Machine-learning estimates, not calculations

HfO2 (P21/c), interstitial Fe atom, q = +3, monoclinic
functional: ML-predicted HSE06
migration enthalpy: 3.37 eV